Estimates, from a fitted model

ML-estimated band gap [eV]:
orthorhombic HgRb2Ge3Te8 (P212121): 1.10
NaCoMo2O8: 2.12
cubic Sc2ZnS3.3O0.7 (Fd-3m): 2.26
Bi1.8Ca0.2S3: 1.13
CuTi1.1Fe0.9S4: 0.43
Sr2.85Ba0.15Se3ClO8: 4.49
SnIn4C4: 1.01
monoclinic DyI3O9 (P21/c): 4.16
Al0.21In0.79As: 0.86
orthorhombic As0.18N0.82 (Cmce): 3.99
Ba0.99La0.01TiO3: 3.24
Si0.6Cu6H12Ge5.4O24: 3.68
Ho9S1.5Se4.5O7.5: 3.33
Sr0.75Eu0.25Cd2Sb2: 0.39
Cs2TaLiS4: 3.35
BaCuSeH: 2.35
CsSn0.36Ge0.64Br3: 2.14
cubic LiMn1.82Ti0.18O4 (Fd-3m): 1.26
La3W0.92Sr0.08Cl3O6: 3.90
TiO3: 3.00
Pb2ZnTl2Br8: 3.19
Ga1.6Fe0.4NiO3F2: 3.31
AgB5PbO9: 3.25
As2Mo0.24W2.76Ru15O15: 0.75